Machine-learning estimates, not calculations

With ML-predicted r2SCAN, we obtain for silicon-vacancy-assisted migration of silicon-site scandium in 4H-silicon carbide in P6$_{3}$mc (charge state 0) a migration barrier of 4.59 eV.